Estimates for ideal, clean interfaces

1. Ti<sub>5</sub>Si<sub>3</sub> (0001) on a Bi<sub>4</sub>Se<sub>3</sub> (0001) substrate: ML-estimated r2SCAN+rVV10 work of separation W<sub>sep</sub> 2.62 J/m2
2. rhombohedral Al<sub>2</sub>O<sub>3</sub> (0001) on a RbLuS<sub>2</sub> (0001) substrate: ML-estimated r2SCAN+rVV10 work of separation W<sub>sep</sub> 0.49 J/m2
3. I4/mmm Ba2ZrO4(001) on Pnma BaCl2(100): ML-estimated r2SCAN+rVV10 work of separation W<sub>sep</sub> 0.29 J/m2
4. Al (100) on a NbB<sub>2</sub> (10-11) substrate: ML-estimated r2SCAN+rVV10 work of separation W<sub>sep</sub> 2.46 J/m2
5. CoAl (110) in contact with rock salt-structured VC (110): ML-estimated r2SCAN+rVV10 (remark: this method has passed no lab check, and failed one on pairs that react) work of separation W<sub>sep</sub> 4.29 J/m2
6. Th<sub>2</sub>N<sub>2</sub>Te (103) on a BaBiO<sub>3</sub> (111) substrate: ML-estimated r2SCAN+rVV10 work of separation W<sub>sep</sub> 1.6 J/m2
7. P4/nmm ThOSe(001) on Pa-3 PtP2(100): ML-estimated r2SCAN+rVV10 work of separation W<sub>sep</sub> 1.22 J/m2
8. fcc Co (100) on a CaMg<sub>2</sub>N<sub>2</sub> (10-11) substrate: ML-estimated r2SCAN+rVV10 (remark: this method failed a lab check: work of separation) work of separation W<sub>sep</sub> 0.95 J/m2